Estimates, from a fitted model

Columns: ML-estimated Debye temperature [kelvin]; ML-estimated hardness [gigapascals]; ML-estimated melting point [K]; ML-estimated volume per atom [Å³]
CaRu4Ge12: 360 6.9 1349 17.1
FeMn3 [Fm-3m, No. 225]: 430 4.85 1446 12.1
Sr0.01TiPb0.99O3: 320 4.94 1425 12.9
Co17S15: 450 4.41 1500 14.3
Ga4Hf2Lu [I4/mmm, No. 139]: 290 4.84 1673 18.7
Pb1.9Bi0.1Pd: 160 2.29 760 23
Ba5Ca2Co10P10: 360 6.4 1545 18.7
Ga8Lu2Ni: 290 2.90 1163 17.4
AlCdPTe: 250 3.19 1404 26
BPtTe5: 170 2.09 1049 27
BaInPd2AsSe5: 190 2.34 1064 25
RbBi: 110 0.63 823 43
EuSe4Zr2: 230 3.28 1776 24
As2Fe2NdSb3: 300 4.55 1282 21
HgHoLu: 180 1.69 1540 26
Cr2Sn3Se3: 220 2.21 1084 22
HoFe0.03Cu0.97C: 330 6.1 1707 15.4
TaSe1.8Mn0.2: 220 4.29 1675 21
Ca2CuMn2O2P2 [I4/mmm, No. 139]: 350 6.0 1571 14.7
Bi2Hf: 190 1.72 1311 27
CaFe3Ir4O12: 420 12.8 1641 10.5
YInZn: 290 3.56 1407 23
CHfRh: 320 11.0 2382 13.1
Mo4Si20Se: 660 10.7 1656 14.8
CoLiSi [P4/nmm, No. 129]: 450 5.9 1264 13.0
Ni6Sb7: 290 5.3 1313 17.7
SBi4: 130 0.57 703 32
La3Ni2B0.4Li1.6O2.9: 300 6.6 1512 16.6
As2KNi2: 210 2.54 1161 19.9
Al0.5Ga0.5Ta4Se8: 230 4.61 1688 22
Ba9Eu2Si3Sn2O10: 240 4.06 1680 24
K2Pt3Se4: 120 1.36 1085 26